Estimated by a model fitted to DFT

[ML-estimated r²SCAN+rVV10] film of bismuth tantalate (010) [Pnna] on potassium arsenide (0001) [P6_3/mmc]: ideal work of separation = 1.4 J/m²